These calculated values have been blurred a little, so none is exact

Task: estimate the approximate DFT-HSE06 result for the Ge–Ge complex (GeZr–GeZr) in baddeleyite (ZrO2).
Answer: binding energy (positive if they attract) (Ge_Zr(0) + Ge_Zr(+1) → Ge_Zr–Ge_Zr(+1)) 0.33 eV